Values estimated by a neural network for materials that may not exist (not simulated directly)

Task: estimate the ML-r2SCAN+rVV10 result for Li2Y2InGaSe6 (space group Cmcm).
Answer: hole mass (along c) 0.67 m_e

Task: estimate the ML-r2SCAN result for Y3Ni4Cu4 (space group I-43m).
Answer: states at the Fermi level 0.478 per eV per atom

Task: estimate the ML-r2SCAN+U result for Be4CoNiBiO9 (space group P-1).
Answer: minimum lattice thermal conductivity 2.01 W/(m K)

Q: What does ML-r2SCAN give for La4Lu3Ni2 (space group P2/m)?
A: The permittivity at 633 nm (ε2) is 20.6.

Task: estimate the ML-r2SCAN result for Ca2GeS3F2 (space group Pnma) (T/K = 300).
Answer: median free path (heat carriers) 15.6 nm

Task: estimate the ML-HSE06 result for YNdSe3 (space group Pnma) (remark: 4f levels left out).
Answer: estimated least direct gap 1.05 eV

Task: estimate the ML-r2SCAN result for Ag3Ir3Pb18F7 (space group R-3).
Answer: highest plasma frequency 2.01 eV

Task: estimate the ML-HSE06 result for a (100)-oriented RaFe2(P2O7)2 surface (space group P-1) (from the bulk band edges).
Answer: electron affinity 5.48 eV

Task: estimate the ML-r2SCAN result for MgIr2B2 (space group Fddd).
Answer: absorption of a small sphere in water (700 to 1350 nm) 5.34 μm²/μm³

Q: What does ML-r2SCAN+rVV10 give for BaCoGa (space group P21/m)?
A: The largest atomic moment is 1.55 μB.

Task: estimate the ML-r2SCAN shifted to the HSE06 gap result for anhydrous calcium sulfate (CaSO4) (space group Cmcm).
Answer: refractive index at 589 nm (along c) 1.61

Q: What does ML-r2SCAN give for ZrTiCuGa (space group F-43m)?
A: The net moment is 0.003 μB per atom.

Q: What does ML-r2SCAN+rVV10 give for tetragonal FePt(100) on cubic HfO2(111)?
A: The interface dipole is 0.17 eV.

Q: What does ML-r2SCAN give for Bi3Y5O12 (space group P1)?
A: The hole Frohlich coupling is 5.7.

Task: estimate the ML-r2SCAN result for Y2Pt2Co3 (space group C2/m).
Answer: interband ε2 (2 eV) 20.7

Task: estimate the ML-r2SCAN result for CuPtWO6 (space group C2/c).
Answer: hydrostatic bulk modulus 138 GPa

Task: estimate the ML-r2SCAN result for BaCuNbS4 (space group I-4) (T/K = 300).
Answer: lattice thermal conductivity 0.94 W/(m K)

Task: estimate the ML-r2SCAN result for CaSc2As2 (space group R-3m) (T/K = 300).
Answer: lattice thermal conductivity 7.7 W/(m K)

Task: estimate the ML-r2SCAN+rVV10 result for P21/m Nb2Se3(10-1) on Fm-3m Au(111).
Answer: contact potential -0.46 eV

Q: What does ML-r2SCAN+rVV10 give for Si9H16O4 (space group C2/c)?
A: The distance to the next valence band is 0.011 eV.

Task: estimate the ML-r2SCAN result for CaTa2GaN (space group P4/mmm).
Answer: interband ε2 (3 eV) 14.9

Q: What does ML-r2SCAN give for CaBiTe3AsO14 (space group P-4)?
A: The volume is 13.2 Å³ per atom.

Task: estimate the ML-r2SCAN+rVV10 result for Rb3MnSc3Se8 (space group R-3m).
Answer: electron mass (along c) 2.26 m_e

Task: estimate the ML-r2SCAN result for ordered Cd0.5Zn0.5F2 (space group I41/amd).
Answer: electron mass (along c) 0.45 m_e